non-crystalline Mg–Zr–O (24.5 at.% Mg, 17 at.% Zr and 58.5 at.% O) | ML-r2SCAN+rVV10 (remark: a learned potential made the glass) | elastic modulus 133 GPa